Estimates, from a fitted model

Columns: ML-estimated polycrystalline bulk modulus [gigapascals]; ML-estimated Debye temperature [K]
Co$_3$Ti$_2$Sb$_6$O$_{16}$ = 66 335
Sc$_4$N$_2$Te$_2$Se = 67 303
Ga$_{27}$Sb$_2$Rh$_2$S$_8$ = 66 263
ZnGeSe = 55 280
Cd$_7$Te$_2$Se$_5$ = 49.8 175
CaP2 = 50 401
InCu$_2$N = 108 259
ErCoGa5 = 98 365